Estimated by a model fitted to DFT

Within surrogate HSE06, Ge on Si's site next to Sb on C's site in 3C-SiC in F-43m is found to have a binding energy (Fermi level at the valence band's top) of -0.18 eV.